Machine-learning estimates for real and hypothetical materials

Crystal & Symmetry & System & Functional & Remark & Result \\
\hline
Cu3P11 & Cm, monoclinic & antimony-for-copper substitution (SbCu) & an ML model of the study of a defect (r²SCAN, against HSE06's band edges) & further charges may be stable & mid-gap defect formation energy in the most favourable chemical-potential limit 2.23 eV \\
SrMnNiAs2 & I-4m2, tetragonal & - & ML-PBEsol & - & ρ(300 K) 68 uOhm cm \\